Estimates for ideal, clean interfaces

YGa2(0001) (P6/mmm)/Li2PdO2(001) (Immm) junction by surrogate r²SCAN+rVV10 (remark: this method failed a lab check: work of separation) => ideal work of separation 3.11 J m-2
ZrSiSe(001) (P4/nmm)/SiO2(001) (P41212) junction by surrogate r²SCAN+rVV10 (remark: this method failed a lab check: work of separation) => ideal work of separation 0.98 J m-2
TbZn(100) (Pm-3m)/HfMo2(110) (Fd-3m) junction by surrogate r²SCAN+rVV10 => ideal work of separation 3.74 J m-2
Fm-3m Li2Te(111) on Immm Sr2PdO3(101) by surrogate r²SCAN+rVV10 => ideal work of separation 1.11 J m-2
SrAg5(0001) (P6/mmm)/Ti3AlN(111) (Pm-3m) junction by surrogate r²SCAN+rVV10 => ideal work of separation 2.61 J m-2
TaN(100) (Fm-3m)/Ti(10-10) (P63/mmc) junction by surrogate r²SCAN+rVV10 => ideal work of separation 3.89 J m-2
Zr(0001)/HfO2(110) (polar orthorhombic hafnia structure) by surrogate r²SCAN+rVV10 (remark: this method failed a lab check: a work of adhesion's change between two substrates) => ideal work of separation 2.43 J m-2
Pt(111) (Fm-3m)/TaN(10-11) (P-6m2) junction by surrogate r²SCAN+rVV10 => ideal work of separation 5.37 J m-2
Fe4N(111) (Pm-3m)/NdHg(100) (Pm-3m) junction by surrogate r²SCAN+rVV10 => ideal work of separation 3.2 J m-2
I4/mcm Zr2Ni(211) on Fm-3m Al(110) by surrogate r²SCAN+rVV10 => ideal work of separation 3.51 J m-2
Ta5Si3(101) (I4/mcm)/Nb5Ge3(101) (I4/mcm) junction by surrogate r²SCAN+rVV10 => ideal work of separation 5.48 J m-2
YRh2(100) (Fd-3m)/YAg(110) (Pm-3m) junction by surrogate r²SCAN+rVV10 => ideal work of separation 3.19 J m-2